Machine-learning estimates, not calculations

| Crystal | Case | Theory | Diffusion barrier [eV] |
|---|---|---|---|
| SiC | I interstitial with charge -1, 3C | ML-estimated r2SCAN | 1.47 |